Surrogate-model predictions

We ran surrogate r2SCAN+rVV10 on V3S(110) (I-42m) deposited on BaNb4O6(001) (P4/mmm) and found that its ideal work of separation is 1.93 J m⁻².